Surrogate-model predictions

Calculations on Al on the Hf site complexed with Sr on the Hf site in monoclinic hafnium oxide in P21/c with surrogate HSE (remark: shallow levels aren't counted) yield a (0/-) CTL above the VBM of 0.8 eV.